Values estimated by a neural network for materials that may not exist:

We ran ML-DFT (r2SCAN) on Sr6CaLaSi16 [P4/mmm] and found that its reflectance at 550 nm is 46 %.